# Properties predicted by machine learning for real and hypothetical materials

crystal; theory; electron barrier [eV]
Pd(111)–TeO2(100) interface; ML-r2SCAN+rVV10 with HSE06 band edges; 2.15
Mo(110)–Al2SiO5(001) interface; ML-r2SCAN+rVV10 with HSE06 band edges; 3.23
Ni(111)–LaOBr(001) interface; ML-r2SCAN+rVV10 with HSE06 band edges; 1.44
Sn(100)–Y2SiO5(−111) interface; ML-r2SCAN+rVV10 with HSE06 band edges; 2.92
Ce(001)–Sr-terminated SrSnO3(010) interface; ML-r2SCAN+rVV10 with HSE06 band edges; -0.28
Na(110)–SrF2(111) interface; ML-r2SCAN+rVV10 with HSE06 band edges; 1.60
Y(0001)–zinc blende-type BN(110) interface; ML-r2SCAN+rVV10 with HSE06 band edges; 2.94
Rh(001)–LiGaO2(100) interface; ML-r2SCAN+rVV10 with HSE06 band edges; 1.98
Pd(001)–Zr-terminated CaZrO3(010) interface; ML-r2SCAN+rVV10 with HSE06 band edges; 2.92
Pt(111)–NaCl(001) interface; ML-r2SCAN+rVV10 with HSE06 band edges; 3.78
CuPd(110)–CaWO4(001) interface; ML-r2SCAN+rVV10 with HSE06 band edges; 1.49
Au(111)–Sr-terminated SrHfO3(101) interface; ML-r2SCAN+rVV10 with HSE06 band edges; 3.59
Cd(0001) on HfO2(110) (polar orthorhombic hafnia structure); ML-r2SCAN+rVV10 with HSE06 band edges; 2.49
Pb(111)–TiO2-terminated BaTiO3(001) interface; ML-r2SCAN+rVV10 with HSE06 band edges; 0.02
Sb(0001) on Hf-ended SrHfO3(010) (orthorhombic perovskite structure); ML-r2SCAN+rVV10 with HSE06 band edges; 3.36
Pd(111)–Ti-terminated CaTiO3(010) interface; ML-r2SCAN+rVV10 with HSE06 band edges; 1.00
Sb(0001)–SrMoO4(001) interface; ML-r2SCAN+rVV10 with HSE06 band edges; 1.29
CuAu(101)–Bi2O3(010) interface; ML-r2SCAN+rVV10 with HSE06 band edges; 1.41
Fe(110)–Sb2O3(100) interface; ML-r2SCAN+rVV10 with HSE06 band edges; 1.08
V(110)–LiTaO3(10−10) interface; ML-r2SCAN+rVV10 with HSE06 band edges; 0.76
Y(0001) on MgF2(100) (rutile structure); ML-r2SCAN+rVV10 with HSE06 band edges; 1.81
Ir(001)–GaPO4(01−12) interface; ML-r2SCAN+rVV10 with HSE06 band edges; 2.81
RuAl(110) on SiO2(111) (α-cristobalite structure); ML-r2SCAN+rVV10 with HSE06 band edges; 4.49
Ca(001)–NaF(110) interface; ML-r2SCAN+rVV10 with HSE06 band edges; 1.12